Surrogate-model predictions for materials that may not exist (not simulated directly).

crystal  symmetry  case  theory  remark  result
Al1 Mn2 Si2(10-11)  R-3  -  ML-RPBE  -  adsorption energy of HCOO calculated with the RPBE functional -1.89 eV
Zr  P63/mmc  dilute Ta solute  ML-r2SCAN  -  heat of solution ΔH_sol from the pure element 0.73 eV
LiIrZnH6  F-43m  -  ML-r2SCAN  without LO-TO splitting  maximum zone-center phonon frequency (no LO-TO splitting) 2176 cm-1
ScMn2Si2  Pbcm  (112) surface  ML-r2SCAN  -  electron work function 4.14 eV
RbLaO2(0001) (R-3m) covered by NaF(100) (Fm-3m)  -  -  ML-r²SCAN+rVV10  this method failed a lab check  work of separation W_sep 0.12 J m-2
Ca1 Ni5  P6/mmm  -  ML-r2SCAN  -  room-temperature resistivity 10.6 μΩ·cm
InGaSb2(100) (P-4m2) [zincblende (110)] covered by SiC(110) (F-43m)  -  -  ML-r²SCAN+rVV10  this method failed a lab check  work of separation W_sep 1.63 J m-2
Y(0001)/WC-terminated ζ-Fe2N-structured W2C(110) stack  -  -  ML-r²SCAN+rVV10  this method failed a lab check  work of separation W_sep 3.94 J m-2
B2 Nb1 Ni2(112)  I4/mmm  -  ML-RPBE  -  H adsorption energy (RPBE) -0.55 eV
Zn3MgS4  I-42m  (102) surface, from the bulk band edges  ML-HSE06  -  ionization potential 6.88 eV
As3 Ca1 La3 S1  P4/mmm  -  ML-r2SCAN  -  enthalpy of formation -1.94 eV/atom
amorphous Fe42Zn22Si20Zr16  -  -  ML-r2SCAN  a learned potential made the glass  formation energy E_f -0.13 eV/atom